## a-Al2O3-Ta2O5-CaO (molar ratio 29.4:29.4:41.3)
ML-r²SCAN+rVV10 results
remark: a learned potential made the glass
Young's modulus: 97 GPa